Properties predicted by machine learning for materials that may not exist (not first-principles results):

## Na7O2I3 [I4/mmm, #139]
ML-DFT (r2SCAN) results
effective mass of holes: 6.9 m_0